Machine-learning estimates for real and hypothetical materials:

ML-r2SCAN gives SnSrGe (Cmcm) a ħω_p of 4.3 eV.